Compound, Space group, Theory, Result
Ba3SiS5, I4/mcm, ML-r2SCAN+rVV10, electron mass (in the ab plane) 0.84 m_e
Ca3Zn2Ga intermetallic, P4/mmm, ML-r2SCAN, interband ε2 (1.25 eV) 9.0
Ca3Ta2NiMo2Au21, I-43m, ML-r2SCAN, mean sound speed 1.64 km/s
K3NaMo2S8, P21/m, ML-r2SCAN + spin-orbit coupling, conduction spin splitting 0.0 meV
Au2Ga3Mg2, P-1, ML-r2SCAN, resistivity times mean free path along best axis 11.0 ×10⁻¹⁶ Ω m²
Li2Pt3Tm2Ga3H8, P4/mmm, ML-r2SCAN, cohesive energy 3.67 eV/atom
CsK4AgAs2, P63/mmc, ML-r2SCAN+rVV10, electron density of states mass 0.240 m_e
barium molybdenum ruthenium phosphide BaMoRuP2, I-4m2, ML-r2SCAN, estimated band gap with spin-orbit coupling 0.00 eV
Ir3Al4 intermetallic, P6/mmm, ML-r2SCAN, permittivity at 633 nm (ε1) -2.1
V2NbZn intermetallic, P4/mmm, ML-r2SCAN, interband ε2 (1.25 eV) 37.3
Sr3Cu4Zn7, C2/m, ML-r2SCAN, absorption of a small sphere in water (700 to 1350 nm) 3.79 μm²/μm³
Ti5Si3 (10-11) with a Co2AlSi2 (01-11) overlayer, -, ML-r2SCAN+rVV10, contact potential 1.22 eV
strontium niobium oxide Sr6Nb2O11, P1, ML-r2SCAN shifted to the HSE06 gap, onset of direct absorption at 10 per μm 5.50 eV
CoNi5Pt3 intermetallic, Immm, ML-r2SCAN, interband ε2 (2 eV) 23.5
CaY3Al8 intermetallic, R3m, ML-r2SCAN, absorption of a small sphere in water (400 to 700 nm) 12.7 μm²/μm³
Ti8Nb4CN3, R-3m, ML-r2SCAN, reflectance (450 nm) 51.5 %